Machine-learning estimates for real and hypothetical materials (not simulated directly).

| Formula | Theory | Remark | Estimated Tauc-plot optical bandgap [eV] |
|---|---|---|---|
| a-Ta2O5-HfO2 (26.1 mol% HfO2, balance Ta2O5) | ML-r²SCAN with HSE06's shift | a learned potential made the glass; this method failed a lab check | 4.69 |